Ta₃Au (Pm-3n), (210) facet
functional: ML-r2SCAN+rVV10
E_vac − EF: 4.4 eV

SrCuIn2 (Cmcm)
functional: ML-DFT (r2SCAN)
direction-averaged coefficient of linear thermal expansion (CLTE) at 300 K: 19 ppm/°C

non-crystalline Si₀.₇₃B₀.₀₉Y₀.₀₉Ba₀.₀₉O₀.₇₂₈N₀.₇₂₈
functional: ML-DFT (r2SCAN)
remark: a learned potential made the glass
ε(0): 8

non-crystalline Si₀.₅₉Al₀.₄₁O₁.₃₀₅N₀.₃₂₆
functional: ML-DFT (r2SCAN)
remark: a learned potential made the glass
energy of formation: -2.6 eV atom⁻¹

HgPd₃Te₄ (C2/m), (10-1) facet
functional: ML-r2SCAN+rVV10
E_vac − EF: 4.9 eV

BeMgGe₂As₄ (I-4)
functional: ML-r2SCANh
electronic part of the relative permittivity (εel): 10

RbLaAu₂Ge₂ (P-3m1), (0001) facet
functional: ML-DFT (r2SCAN)
r2SCAN-calculated chlorine adsorption energy ΔE_Cl: -2.2 eV

tetragonal Mo₅Si₃(110) on cubic CdS(110)
functional: ML-r2SCAN+rVV10 with HSE06 band edges
remark: this method failed a lab check
barrier height ΦBn: 0.0 eV